Estimates, from a fitted model

# ML-estimated highest optical phonon frequency [THz]
K0.8Cs0.2Cl 4.7
Ca0.3Cd0.7O 13
Ca2(SeO4)(OH)2 62
Ti1.1Hf0.9Se4 8.2
CoF12K2Zn2Zr 18
FeP2H6O7 88
Cu2NaMn(CN)6 61
AgSbOF4 24